Estimates for ideal, clean interfaces

estimated r2SCAN+rVV10 predicts that ScPd3(100) grown on Ni3N(0001) has a work of separation of 3.98 J/m².